Estimates, from a fitted model

# ML-estimated bulk modulus [GPa]; ML-estimated formation enthalpy [eV/atom]; ML-estimated Young's modulus [GPa]; ML-estimated thermal conductivity [W/(m K)]
Ga4Gd = 74 -0.47 100 19.1
Ge0.9025Sn0.0475Se (P63mc) = 32 -0.28 41 1.02
CaB2As = 90 -0.61 150 16.2
Pt2FeSb = 170 -0.33 110 10.6
K2SnH6Se6 = 13 -0.48 17 0.87
P0.2As0.8 (Cmce) = 31 0.01 49 6.8
Hf2Yb2O7 = 190 -3.79 250 2.67
Si3Mn2Au18 = 140 -0.06 80 25.1
Mo10Rh6O39 = 42 -1.63 64 4.45
CoO12PdTa4 (Cmmm, #65) = 220 -2.62 230 3.42
BiVBa2O6 = 52 -2.60 67 1.31
K0.997Na0.003AlCO4 = 45 -2.49 59 2.25
FSi = 22 -1.78 39 5.5
FeZrN (P63/mmc, #194) = 210 -1.15 290 10.0
LaGd3In9 = 60 -0.57 78 15.1
Au0.41Fe0.59 = 140 0.05 130 28.8
Ba2.94Ni0.06N0.98O0.05 = 14 -0.49 12 1.51
Ta5Co4Si4 = 240 -0.64 350 7.6
V2Ge2O7 = 150 -2.25 190 6.2
GeAl3 = 74 -0.06 90 67
YbAsRh (Pnma, #62) = 120 -1.11 130 5.8
La3As2I6Br9 = 15 -1.29 20 0.433
Fe2SrO9 = 32 -1.15 37 2.39
FeP2O4 = 56 -1.93 75 3.21